Estimated by a model fitted to DFT

beta-Ga2O3 (space group C2/m), interstitial H next to interstitial Li | estimated hybrid DFT (HSE06) | binding energy (positive if they attract) (Fermi level at mid-gap): -0.23 eV